ML estimates for known or invented materials

formula & symmetry & functional & remark & result \\
\hline
Ta2Ga5Si2 & P6222 & ML-DFT-r2SCAN & - & plasma frequency ω$_{p}$ 3.78 eV \\
zinc silicon zirconium oxide glass (Si/(Zn+Si+Zr) = 0.36, Zr/(Zn+Si+Zr) = 0.2) & - & ML-DFT-r2SCAN & a learned potential made the glass & ε$_{s}$ 10.8 \\
amorphous Ta65Ti35 oxide & - & ML-r2SCAN+rVV10 & a learned potential made the glass & formation energy -3.11 eV/atom \\
Mn5Co6Al & Cmmm & ML-DFT-r2SCAN & - & plasma frequency ω$_{p}$ 2.81 eV \\
In$_{3}$Na$_{3}$SiTe$_{4}$Se$_{4}$ & Pc & ML-r2SCAN+rVV10 & - & formation energy -0.74 eV/atom \\
Pt$_{5}$HfSc$_{4}$ & Amm2 & ML-DFT-r2SCAN & - & B$_{0}$ 147 GPa \\
Pnnm PtO$_{2}$(110)/Fm$\bar{3}$m ZrO$_{2}$(110) & - & ML-r2SCAN+rVV10 with HSE06 band edges & - & valence band offset ΔE$_{v}$ (positive if lower in the substrate) 0.88 eV \\
C2/c Bi2Se3O10(100) on P63/mmc WSe2(0001) & - & ML-r2SCAN+rVV10 & this method failed a lab check & work of separation 0.19 J m-2 \\
Ta$_{2}$SrNa$_{2}$O$_{7}$ & I4/mmm & ML-r2SCAN+rVV10 & - & formation energy -3.04 eV/atom \\
WK$_{6}$O$_{6}$ & R$\bar{3}$ & ML-DFT-r2SCAN & - & formation energy -1.86 eV/atom \\
C$_{10}$H$_{6}$AgNO$_{2}$ & P1 & ML-r2SCAN+rVV10 & without LO-TO splitting & highest optical phonon frequency at Γ 3260 cm^-1 \\
Zn$_{2}$CuPd$_{2}$ (01$\bar{1}$5) surface & R$\bar{3}$m & ML-DFT-r2SCAN & - & workfunction 4.67 eV \\